Neural-network predictions for real and hypothetical materials.

Fm-3m RbCl(100) on F-43m ZnSe(111)A, fit 2 / ML-r2SCAN+rVV10 with HSE06 band edges / valence band lineup (RbCl measured from ZnSe): -2.81 eV
Pnma K2SO4(001) on Fm-3m BaF2(110) / ML-r2SCAN+rVV10 with HSE06 band edges / valence band lineup (K$_2$SO$_4$ measured from BaF$_2$): 1.89 eV
film of Fm$\bar{3}$m NaCl (100) on I$\bar{4}$2d CuBS$_2$ (101) / ML-r2SCAN+rVV10 with HSE06 band edges / valence band lineup (NaCl measured from CuBS$_2$): -3.07 eV
film of P4$_2$/mnm MgF$_2$ (100) on P4/nmm TmOI (001) / ML-r2SCAN+rVV10 with HSE06 band edges (remark: 4f levels left out) / valence band lineup (MgF$_2$ measured from TmOI): -4.99 eV
P3221 SiO2(10-10) on P-3m1 MgI2(0001) / ML-r2SCAN+rVV10 with HSE06 band edges / valence band lineup (SiO$_2$ measured from MgI$_2$): -2.75 eV
Cmc21 Ge2ON2(010) on P63/mmc MoSe2(0001) / ML-r2SCAN+rVV10 with HSE06 band edges / valence band lineup (Ge$_2$ON$_2$ measured from MoSe$_2$): -1.92 eV
film of Fm$\bar{3}$m PbS (110) on I4/mmm Ba$_4$As$_2$O (001) / ML-r2SCAN+rVV10 with HSE06 band edges / valence band lineup (PbS measured from Ba$_4$As$_2$O): -0.14 eV
Fm-3m NaCl(100) on P3221 SiO2(10-10) / ML-r2SCAN+rVV10 with HSE06 band edges / valence band lineup (NaCl measured from SiO$_2$): 0.92 eV